Surrogate-model predictions

Crystal; System; Functional; Fixed-charge binding energy for B_In(+1) + Sr_In(0) → B_In–Sr_In(+1) [eV]
bixbyite In2O3; B on In's site next to Sr on In's site; ML-predicted HSE06; 1.06